Estimates, from a fitted model

ML-estimated enthalpy of formation [eV/atom]:
B6Li: -0.25
dipotassium diselenide: -1.10
EuDy2Fe3H2O8: -2.45
aluminum oxyfluoride: -3.73
cadmium aluminum oxide (Cd0.86Al0.14O): -1.63
Li0.97H0.03Ag3O2 (#72): -0.64
intermetallic Ga2Ti: -0.44
intermetallic Ti2FeZr: -0.16